| formula | functional | remark | Schottky barrier Φn [eV] |
|---|---|---|---|
| 1L MoTe₂ supported on Rh(111) | ML-r2SCAN+rVV10 with HSE06 band edges | this method failed a lab check | 0.81 |
| 1L HfS₂ supported on Al(110) | ML-r2SCAN+rVV10 with HSE06 band edges | this method failed a lab check | 0.26 |
| 1L GaTe supported on RhTe₂ | ML-r2SCAN+rVV10 with HSE06 band edges | this method failed a lab check | 1.07 |
| 1L MoTe₂ supported on Ga(010) | ML-r2SCAN+rVV10 with HSE06 band edges | this method failed a lab check | 0.55 |
| 1L MoS₂ supported on Ni(100) | ML-r2SCAN+rVV10 with HSE06 band edges | this method failed a lab check | 0.82 |
| 1L ZrSe₂ supported on TiTe₂ | ML-r2SCAN+rVV10 with HSE06 band edges | this method failed a lab check | 0.26 |
| monolayer GeS on NbS2 | ML-r2SCAN+rVV10 with HSE06 band edges | this method failed a lab check | 2.21 |
| 1L WSSe (Se side down) supported on In(001) | ML-r2SCAN+rVV10 with HSE06 band edges | this method failed a lab check | 0.84 |
| 1L ZrS₃ supported on WSi₂(110) | ML-r2SCAN+rVV10 with HSE06 band edges | this method failed a lab check | 0.10 |
| 1L SnSe₂ supported on VSe₂ | ML-r2SCAN+rVV10 with HSE06 band edges | this method failed a lab check | 0.26 |
| 1L MoSi₂N₄ supported on graphite | ML-r2SCAN+rVV10 with HSE06 band edges | this method failed a lab check | 0.98 |
| 1L GaS supported on NiSi₂(110) | ML-r2SCAN+rVV10 with HSE06 band edges | this method failed a lab check | 1.08 |
| monolayer HfS2 on Cd(0001) | ML-r2SCAN+rVV10 with HSE06 band edges | this method failed a lab check | 0.23 |
| 1L PtS₂ supported on ZrSiTe | ML-r2SCAN+rVV10 with HSE06 band edges | this method failed a lab check | 0.83 |
| 1L PbI₂ supported on Ag(100) | ML-r2SCAN+rVV10 with HSE06 band edges | this method failed a lab check | -0.25 |
| 1L MoS₂ supported on Zr(0001) | ML-r2SCAN+rVV10 with HSE06 band edges | this method failed a lab check | 0.80 |
| monolayer PdSe2 on RuO2(110) | ML-r2SCAN+rVV10 with HSE06 band edges | this method failed a lab check | 1.33 |
| 1L PtSe₂ supported on Ag(110) | ML-r2SCAN+rVV10 with HSE06 band edges | this method failed a lab check | 0.70 |
| monolayer WSSe (S side down) on RuAl(110) | ML-r2SCAN+rVV10 with HSE06 band edges | this method failed a lab check | 0.70 |
| 1L InSe supported on Ti(10-11) | ML-r2SCAN+rVV10 with HSE06 band edges | this method failed a lab check | 0.91 |
| monolayer Bi2Te3 on RuAl(110) | ML-r2SCAN+rVV10 with HSE06 band edges | this method failed a lab check | -0.53 |
| 1L BiOCl supported on CoSi₂(111) | ML-r2SCAN+rVV10 with HSE06 band edges | this method failed a lab check | 0.24 |
| monolayer phosphorene on In(001) | ML-r2SCAN+rVV10 with HSE06 band edges | this method failed a lab check | 0.35 |
| 1L MoSi₂N₄ supported on Pt₃Sn(111) | ML-r2SCAN+rVV10 with HSE06 band edges | this method failed a lab check | 0.95 |